# Neural-network predictions for known or invented materials

SbBiF6 (space group R-3) by ML-r2SCAN meta-GGA -> m_e* 0.94 m₀
Fr3Ga2F9 (space group P63/mmc) by ML-r2SCAN meta-GGA -> ε_∞ 2.27
TcNbNi (space group I4mm) by ML-DFT (PBEsol) -> electrical resistivity at 300 K 21.4 μΩ cm
holmium oxyfluoride (HoOF) (space group Pnma) by ML-r2SCAN meta-GGA -> hole effective mass 2.06 m₀
CaO(100) (Fm-3m) on top of NdN(100) (Fm-3m) by ML-r²SCAN+rVV10 with HSE06 band edges (remark: 4f levels left out) -> VBM of CaO relative to NdN -2.38 eV
a-Ag–Hf–Ge–Se (31 at.% Ag, 31 at.% Hf, 18 at.% Ge and 20 at.% Se) by ML-r²SCAN+rVV10 (remark: a learned potential made the glass) -> energy of formation from the elements -0.40 eV per atom
two-layer HfNI by ML-r²SCAN+rVV10 (remark: this method failed a lab check) -> separation work 0.277 J m-2
(001)-oriented Pt2Ir surface (space group P4/nmm) by ML-DFT (PBEsol) -> surface energy per unit area 2.04 J m-2
(0001)-oriented TiNi7O16 surface (space group P-3m1), from the bulk band edges by ML-r²SCAN+U -> ionisation energy 8.40 eV
CaK2As2 (space group R-3m) by ML-HSE06+D3 -> ΔH_f -0.75 eV per atom
BaxSr1−xHfO3 (x = 0.5)/Ba0.5Sr0.5Zr0.75Sn0.25O3 heterojunction on SrHf0.75Ti0.25O3(001) by an ML model of a dielectric-dependent hybrid + spin-orbit coupling (remark: this method failed a lab check) -> VBM of Ba0.5Sr0.5HfO3 relative to Ba0.5Sr0.5Zr0.75Sn0.25O3 0.10 eV
amorphous Si65S18Al17 oxide by ML-r²SCAN with HSE06's shift (remark: a learned potential made the glass; this method failed a lab check) -> predicted optical band gap (Tauc) 7.29 eV
Ga2InN3 (space group Cc) by ML-HSE06 hybrid DFT -> ε_∞ 5.80
GaPdCaGe2 (space group I-4m2) by ML-r2SCAN meta-GGA -> free-carrier plasma frequency 4.35 eV
Bi3SbS6 (space group Cmc21), Co_Sb, in the growth regime where the defect forms most readily by ML-r²SCAN with HSE06 band edges (remark: further charges may be stable) -> formation energy ΔE_f with the Fermi level at the center of the bandgap 1.12 eV
Fdd2 PtF4(100) on P63mc AlN(10-10), fit 2 by ML-r²SCAN+rVV10 with HSE06 band edges -> VBM of PtF4 relative to AlN -0.19 eV